## trigonal RbLiInF5 (rubidium lithium indium fluoride) (P321)
ML-DFT (r2SCAN) results
predicted band-gap energy: 6.00 eV

## Mg26GaS27 (F-43m)
ML-DFT (PBEsol) results
predicted band-gap energy: 0.00 eV

## cubic KCl (muriate of potash) (Pm-3m)
ML-DFT (r2SCAN) results
predicted band-gap energy: 5.84 eV

## orthorhombic ZrPdPt2 intermetallic (Cmcm)
ML-DFT (r2SCAN) results
predicted band-gap energy: 0.00 eV

## rhombohedral Zr4C3N (R-3m)
ML-DFT (r2SCAN) results
predicted band-gap energy: 0.00 eV

## Rb3Ga2AlSe6 (C2/c)
ML-r2SCAN+rVV10 results
predicted band-gap energy: 2.58 eV

## hexagonal Ba3YIr2O9 (barium yttrium iridium oxide) (P6_3/mmc)
ML-DFT (r2SCAN) results
predicted band-gap energy: 0.00 eV

## monoclinic ScZr2TaGe4 (scandium zirconium tantalum germanide) (P2/m)
ML-DFT (r2SCAN) results
predicted band-gap energy: 0.00 eV

## tetragonal Ca2GaAg intermetallic (P4/mmm)
ML-DFT (r2SCAN) results
predicted band-gap energy: 0.00 eV

## BaMn3S4 (I4/m)
ML-DFT (r2SCAN) results
predicted band-gap energy: 1.76 eV

## tetragonal Rb5Na8Cd6Te2Br12Cl21 (I4/mmm)
ML-r2SCAN+rVV10 results
predicted band-gap energy: 2.40 eV

## tetragonal Ta2As (tantalum arsenide) (P4/nmm)
ML-DFT (r2SCAN) results
predicted band-gap energy: 0.00 eV